Surrogate-model predictions

ML-r2SCAN+rVV10 gives Fm-3m AgCl(100) on P4/nmm CaHBr(001) a work of separation of 0.4 J/m².
ML-r2SCAN+rVV10 predicts that Fm-3m PtSn2(110) on Pnnm CaBr2(100) (remark: this method failed a lab check: work of separation) has a work of separation of 0.2 J/m².
ML-r2SCAN+rVV10 gives Mg (0001) bonded to Al-terminated Ti₂AlN (0001) (remark: this method has passed no lab check, and failed one on pairs that react) a work of separation of 1.6 J/m².
ML-r2SCAN+rVV10 predicts that a bcc Ta (100)/cubic ZnSe (110) junction (remark: this method failed a lab check: work of separation) has a work of separation of 2.4 J/m².
ML-r2SCAN+rVV10 predicts that a rhombohedral KErS₂ (0001)/InSe (0001) (P6̄m2) junction has a work of separation of 0.2 J/m².
ML-r2SCAN+rVV10 predicts that an orthorhombic MgTi₂O₅ (001)/rock-salt LiF (100) junction has a work of separation of 0.5 J/m².
ML-r2SCAN+rVV10 gives AgMg (110) bonded to SrF₂ (111) (remark: this method failed a lab check: a work of adhesion's change between two substrates) a work of separation of 0.4 J/m².
ML-r2SCAN+rVV10 gives P63/mmc Ti2AlC(0001) on I4/mmm Sr4As2O(001) (remark: this method failed a lab check: work of separation) a work of separation of 1.3 J/m².
ML-r2SCAN+rVV10 predicts that an α-Pa (110)/hexagonal LaGa₂ (101̄1) junction has a work of separation of 2.5 J/m².
ML-r2SCAN+rVV10 gives a cubic NiAl (110)/rhombohedral NiBr₂ (0001) junction (remark: this method failed a lab check: work of separation) a work of separation of 0.3 J/m².
ML-r2SCAN+rVV10 gives a cubic Ir (100)/orthorhombic CaCl₂ (110) junction (remark: this method failed a lab check: work of separation) a work of separation of 0.7 J/m².
ML-r2SCAN+rVV10 predicts that P6/mmm TaB2(10-12) on I4/mcm Co2B(110) has a work of separation of 4.1 J/m².